| Formula | Symmetry | Method | Mean sound speed [km/s] |
|---|---|---|---|
| Th2IrCd | Fm-3m | ML-r²SCAN | 1.55 |
| CsCu3S2 | P-3m1 | ML-r2SCAN+rVV10 | 1.73 |
| Ti₃IrAu₂Al₃ intermetallic | P-62m | ML-r²SCAN | 2.95 |
| Pd3Si | I4/mmm | ML-r²SCAN | 2.45 |
| rhodium chromium tungsten oxide RhCrWO₆ | Pna2₁ | ML-r2SCAN+U | 4.21 |
| HfBaAu | P4/nmm | ML-r²SCAN | 1.51 |
| ordered Ba₀.₅Sr₀.₅CuAs | P-3m1 | ML-r2SCAN+rVV10 | 2.98 |
| Hf5P4Se | I4/m | ML-r²SCAN | 3.09 |
| titanium zirconium aluminum antimonide Ti₃Zr₃AlSb₂ | P-62m | ML-r²SCAN | 3.52 |
| Mg₂PtAg intermetallic | Cmmm | ML-r²SCAN | 2.32 |
| TiZr₂Ir₂PtAl₃ | I-4 | ML-r²SCAN | 3.01 |
| YHf₆Ru₄Al intermetallic | P4/mmm | ML-r²SCAN | 2.82 |
| palladium ruthenium oxide Pd₂RuO₆ | Cmmm | ML-r²SCAN | 3.83 |
| lanthanum copper magnesium sulfide LaCuMg₂S₄ | Cmcm | ML-r²SCAN | 3.41 |
| V₂FeNi₄Bi₇W₁₄ | R-3m | ML-r²SCAN | 2.15 |
| V₄CoMn₃ intermetallic | Pmmm | ML-r²SCAN | 4.02 |
| NiPSn₄ | P4/m | ML-r2SCAN+rVV10 | 2.27 |
| Zr2Ni2Si | I4mm | ML-r²SCAN | 3.09 |
| Sc₅ZrAl₃ intermetallic | I4/mmm | ML-r²SCAN | 4.12 |
| ordered AgGa₀.₅Al₀.₅O₂ | I-42m | ML-r²SCAN | 2.28 |
| NiCo2NbO6 | R3 | ML-r2SCAN+U | 4.05 |
| Nd3VGa3Ni7 | Pm | ML-r²SCAN | 2.51 |
| Sc₃Rh₂Ga intermetallic | P4/mmm | ML-r²SCAN | 3.08 |
| AgAuFe₃ intermetallic | P4/mbm | ML-r²SCAN | 2.16 |
| Ca3Ge4B4Zr3 | I4/mmm | ML-r²SCAN | 4.14 |
| ScCa₂Cu₃ intermetallic | Pnnm | ML-r²SCAN | 2.57 |
| yttrium hafnium silver iodide Y₃Hf₃Ag₂I | P-62m | ML-r²SCAN | 2.19 |
| ScTiMo₆ intermetallic | P4/mmm | ML-r²SCAN | 3.02 |
| C₉H₆Se₈Pb₂ | P-1 | ML-r2SCAN+rVV10 | 1.58 |
| holmium telluride Ho₃Te | Pm-3m | ML-r²SCAN | 2.08 |
| Ta₂ZnIr₂Ru₂Rh | P2₁/m | ML-r²SCAN | 3.18 |
| LaRuIrB2 | I-4m2 | ML-r²SCAN | 3.08 |